NbRh₃ deposited on AlAs(001) by ML-r2SCAN with HSE06 band edges (remark: this method failed a lab check) → n-type barrier height 0.9 eV
Nb3Os on InGaAs2(110) by ML-r2SCAN with HSE06 band edges (remark: this method failed a lab check) → n-type barrier height -0.1 eV
Ta₂B deposited on In₂AsP(110) by ML-r2SCAN with HSE06 band edges (remark: this method failed a lab check) → n-type barrier height -0.1 eV
PtSi on GaN(0001) by ML-r2SCAN with HSE06 band edges (remark: this method failed a lab check) → n-type barrier height 1.1 eV
MoNi₃ deposited on InAs(110) by ML-r2SCAN with HSE06 band edges (remark: this method failed a lab check) → n-type barrier height -0.5 eV
ScNiGa2 on CdZnTe2(110) by ML-r2SCAN with HSE06 band edges (remark: this method failed a lab check) → n-type barrier height 0.4 eV
Nb3Pb on AlGaN2(000-1) by ML-r2SCAN with HSE06 band edges (remark: this method failed a lab check) → n-type barrier height 1.9 eV
Zr2Si on In2AsP(110) by ML-r2SCAN with HSE06 band edges (remark: this method failed a lab check) → n-type barrier height -0.1 eV
TaIr₃ deposited on InAlAs₂(001) by ML-r2SCAN with HSE06 band edges (remark: this method failed a lab check) → n-type barrier height 0.6 eV
RuGa on CdS(000-1) by ML-r2SCAN with HSE06 band edges (remark: this method failed a lab check) → n-type barrier height 0.4 eV
Pd2Ge on ZnO(000-1) by ML-r2SCAN with HSE06 band edges (remark: this method failed a lab check) → n-type barrier height 0.6 eV
Cu deposited on Ge(110) by ML-r2SCAN with HSE06 band edges (remark: this method failed a lab check) → n-type barrier height 0.5 eV
Rh₃Se₈ deposited on O-terminated diamond(111) by ML-r2SCAN with HSE06 band edges (remark: this method failed a lab check) → n-type barrier height 3.7 eV
CrGe deposited on Si(111) by ML-r2SCAN with HSE06 band edges (remark: this method failed a lab check) → n-type barrier height 0.4 eV
PdGa₅ deposited on GaN(0001) by ML-r2SCAN with HSE06 band edges (remark: this method failed a lab check) → n-type barrier height 1.0 eV
YPd3 on 6H-SiC(000-1) by ML-r2SCAN with HSE06 band edges (remark: this method failed a lab check) → n-type barrier height 1.2 eV
RuGa deposited on Si(100) by ML-r2SCAN with HSE06 band edges (remark: this method failed a lab check) → n-type barrier height 0.6 eV
Co deposited on 6H-SiC(0001̄) by ML-r2SCAN with HSE06 band edges (remark: this method failed a lab check) → n-type barrier height 1.2 eV
NiGe deposited on F-terminated diamond(100) by ML-r2SCAN with HSE06 band edges (remark: this method failed a lab check) → n-type barrier height 1.7 eV
Ti₂AlN deposited on Ge(110) by ML-r2SCAN with HSE06 band edges (remark: this method failed a lab check) → n-type barrier height 0.4 eV
InBi on AlGaAs2(110) by ML-r2SCAN with HSE06 band edges (remark: this method failed a lab check) → n-type barrier height 1.1 eV
ScNiSi deposited on ZnS(001) by ML-r2SCAN with HSE06 band edges (remark: this method failed a lab check) → n-type barrier height 1.0 eV
ZrGe deposited on 4H-SiC(0001) by ML-r2SCAN with HSE06 band edges (remark: this method failed a lab check) → n-type barrier height 1.2 eV
YPb₃ deposited on InAlAs₂(001) by ML-r2SCAN with HSE06 band edges (remark: this method failed a lab check) → n-type barrier height 0.3 eV
PdSb2 on Si(001), with segregated Ag by ML-r2SCAN with HSE06 band edges (remark: this method failed a lab check) → n-type barrier height 0.6 eV
RuZn₃ deposited on Si(100) by ML-r2SCAN with HSE06 band edges (remark: this method failed a lab check) → n-type barrier height 0.5 eV
V₃Pt deposited on Ga₂AsP(110) by ML-r2SCAN with HSE06 band edges (remark: this method failed a lab check) → n-type barrier height 1.0 eV
ScNi₂Ga deposited on Ge(110) by ML-r2SCAN with HSE06 band edges (remark: this method failed a lab check) → n-type barrier height 0.4 eV
Ta₂AlC deposited on Cd₂SeTe(001) by ML-r2SCAN with HSE06 band edges (remark: this method failed a lab check) → n-type barrier height -0.1 eV
Mg₂La deposited on ZnO(0001̄) by ML-r2SCAN with HSE06 band edges (remark: this method failed a lab check) → n-type barrier height -0.2 eV
Nb₃Te₄ deposited on GaN(0001) by ML-r2SCAN with HSE06 band edges (remark: this method failed a lab check) → n-type barrier height 0.1 eV
NbPd₃ deposited on ZnO(101̄0) by ML-r2SCAN with HSE06 band edges (remark: this method failed a lab check) → n-type barrier height -0.1 eV